- schafarzikite-type ZnSb2O4, point defect Zn(Sb): ML-r²SCAN with HSE06 band edges (remark: further charges may be stable) (0/-) defect level above the top of the valence band 1.0 eV
- ScTaO4 (Pnc2), point defect H(i): ML-DD-RSH-CAM (remark: further charges may be stable) (0/-) defect level above the top of the valence band 5.8 eV
- LiBe2AlP2Se (P63), point defect Sb(Se): ML-r²SCAN with HSE06 band edges (remark: further charges may be stable) (0/-) defect level above the top of the valence band 0.8 eV
- K2CdZn2S4 (C2/m), point defect Cd(Zn): ML-HSE06 (remark: further charges may be stable) (0/-) defect level above the top of the valence band 2.9 eV
- InAl3Sb4 (Cm), point defect Sb(i): ML-HSE06 (remark: further charges may be stable) (0/-) defect level above the top of the valence band 0.7 eV
- AgMn2InS4 (I-42m), point defect v(S): ML-HSE06 (remark: further charges may be stable) (0/-) defect level above the top of the valence band 2.4 eV
- ZrSnO4 (Pmmm), Sn-site vanadium: ML-HSE06 (remark: further charges may be stable) (0/-) defect level above the top of the valence band 2.7 eV
- BiOCl (P4/nmm), point defect Pb(Bi): ML-r²SCAN+rVV10 with HSE06 band edges (remark: further charges may be stable) (0/-) defect level above the top of the valence band 0.8 eV
- Zr2TeH6N2F12 (P-1), point defect v(F): ML-DD-RSH-CAM (remark: further charges may be stable) (0/-) defect level above the top of the valence band 7.4 eV
- Ge2TeS (R3m), point defect O(Te): ML-r²SCAN+rVV10 with HSE06 band edges (remark: further charges may be stable) (0/-) defect level above the top of the valence band 0.3 eV
- H14C13N6O6 (P-1), point defect O(i): ML-DD-RSH-CAM (remark: further charges may be stable) (0/-) defect level above the top of the valence band 3.2 eV
- CaBe2Si2O7 (Pmn21), point defect O(i): ML-r²SCAN with HSE06 band edges (remark: further charges may be stable) (0/-) defect level above the top of the valence band 3.2 eV
- LaCuOS (P4/nmm), point defect Mg(La): ML-r²SCAN with HSE06 band edges (remark: further charges may be stable) (0/-) defect level above the top of the valence band 0.0 eV
- C11H8FN3O (Pc), point defect v(C): ML-r²SCAN+rVV10 with HSE06 band edges (remark: further charges may be stable) (0/-) defect level above the top of the valence band 3.2 eV
- NaLiCO3 (P-62m), point defect O(i): ML-r²SCAN with HSE06 band edges (remark: further charges may be stable) (0/-) defect level above the top of the valence band 2.6 eV
- AlN (Fm-3m), point defect C(Al): ML-r²SCAN with HSE06 band edges (remark: further charges may be stable) (0/-) defect level above the top of the valence band 3.5 eV